# Properties predicted by machine learning (not first-principles results)

We ran ML-r2SCAN+rVV10 on the rock-salt MgO(100)/hexagonal Ru(10-10) interface, fit 3 (remark: this method failed a lab check) and found that its interface separation energy is 1.3 J/m^2.
When crystalline WZr deposited on Al2O3 is calculated with ML-r2SCAN (remark: a learned potential made the glass; this method failed a lab check), the eWF is 3.8 eV.
When SrYON (R3m) is calculated with ML-r2SCAN (remark: without LO-TO splitting), the ω_max(Γ) is 492 cm⁻¹.
We ran an ML model of the study of adsorption in HSE06 (starting from r2SCAN's structures) on the SrZn2Sb2 (10-11) surface (P-3m1) and found that its HSE06 adsorption energy of CO is -0.3 eV.
When tetragonal NbO2(100) deposited on trigonal AlPO4(0001) is calculated with ML-r2SCAN+rVV10 with HSE06 band edges, the ΔEv (NbO2 relative to AlPO4) is 3.9 eV.
We ran ML-r2SCAN with HSE06 band edges on the diamond(111)/Rh2Sn interface (remark: this method failed a lab check) and found that its Schottky barrier to the conduction band is 4.2 eV.
We ran ML-r2SCAN on VAu2Pt (P4/mmm) and found that its shear modulus is 53 GPa.
We ran ML-r2SCAN on Ag3Sn on BeTe(110) and found that its areal energy density of the interface is 0.7 J/m^2.
When Hf2RhIrBi2 (P-4m2) is calculated with ML-r2SCAN+rVV10, the isotope-pure κph at T = 300 K, averaged over directions (BTE, r2SCAN) is 11 W/mK.
We ran ML-r2SCAN+rVV10 on amorphous Ge10S90 (remark: a learned potential made the glass) and found that its formation energy is 0.0 eV per atom.
We ran ML-r2SCAN+rVV10 with HSE06 band edges on tetragonal MnO2(100) deposited on zircon-type NbBO4(100) and found that its ΔEv (MnO2 relative to NbBO4) is 0.5 eV.
We ran ML-r2SCAN on VSeS2 (Pnma) and found that its plasma energy is 2.1 eV.
We ran ML-DD-RSH-CAM on antisite phosphorus on the gallium sublattice in GaP (P6_3mc) (remark: further charges may be stable) and found that its transition level ε(+/0) measured from the VBM is 1.2 eV.
We ran ML-r2SCAN on BaAs2Sn2 (I4/mmm) and found that its bulk modulus B0 is 43 GPa.
When Pnma GdGaO3(100) on I-42d ZnCN2(110) is calculated with ML-r2SCAN+rVV10 (remark: this method failed a lab check), the interface separation energy is 1.1 J/m^2.
When amorphous Al0.9Zr0.1O1.07N0.32 is calculated with ML-r2SCAN with HSE06's shift (remark: a learned potential made the glass; this method failed a lab check), the predicted Eg (Tauc) is 4.5 eV.
When Nb3Al3VCo2 (F-43m) is calculated with ML-HSE06, the predicted band gap is 0.0 eV.
We ran ML-r2SCAN on a neutral vacant silver site in Mn7Si8Ag14Se28S2 (P2_1) (Ag-rich) and found that its ΔEf is 0.4 eV.
We ran ML-r2SCAN+rVV10 on the bcc Li(100)/CdSb-type ZnAs(010) interface, fit 2 (remark: this method failed a lab check) and found that its interface separation energy is 1.6 J/m^2.
When Mg3Zn8Cd3S7O7 (Cmc21) is calculated with ML-r2SCAN, the ε∞ is 4.7.
We ran ML-r2SCAN+rVV10 on amorphous N66Ta34 oxide (remark: a learned potential made the glass) and found that its density is 5.1 g/cc.
When Be2PoTe (I-42d) (temperature: 300) is calculated with ML-r2SCAN, the isotope-pure κph at T = 300 K, averaged over directions (BTE, r2SCAN) is 38 W/mK.
We ran ML-r2SCAN+rVV10 with HSE06 band edges on S on Cd's site in SrCdS2 (I-42d) (in the growth that favours it most) (remark: further charges may be stable) and found that its formation energy with the Fermi level at midgap is 1.6 eV.
When AlSb/Cd0.875Mg0.125S0.8125Te0.1875 on GaSb(001) is calculated with ML-HSE06 + SOC (remark: this method failed a lab check), the ΔEv (AlSb relative to Cd0.875Mg0.125S0.8125Te0.1875) is 1.2 eV.
We ran ML-HSE06 + SOC on the AlAs/CdS0.6875Se0.125Te0.1875 heterojunction (substrate: InAs(001)) (remark: this method failed a lab check) and found that its ΔEc (CdS0.6875Se0.125Te0.1875 relative to AlAs) is -0.6 eV.
We ran ML-HSE06, on the structure from r2SCAN+U on PbV3O9 (C2/m) and found that its ε∞ is 4.6.
When LiSrVO4 (I-4) is calculated with ML-r2SCAN, the shear modulus is 29 GPa.
When P-3m1 Pd3P2S8(0001) on P-4m2 AlInP2(100) [zincblende (110)] is calculated with ML-r2SCAN+rVV10 with HSE06 band edges, the ΔEv (Pd3P2S8 relative to AlInP2) is -1.4 eV.
When largely disordered HfPt deposited on Al2O3 is calculated with ML-r2SCAN (remark: a learned potential made the glass; this method failed a lab check), the eWF is 3.8 eV.
We ran an ML model of a learned potential on amorphous S38Si14Se26Te22 and found that its density is 3.4 g/cc.
We ran ML-r2SCAN on amorphous Ni60Co24Si16 (at.%) (remark: a learned potential made the glass; the modulus is about 15% above a fully relaxed glass's) and found that its elastic modulus is 137 GPa.
We ran ML-r2SCAN+rVV10 on amorphous Sb33Se55S12 (at.%) (remark: a learned potential made the glass) and found that its formation energy is -0.1 eV per atom.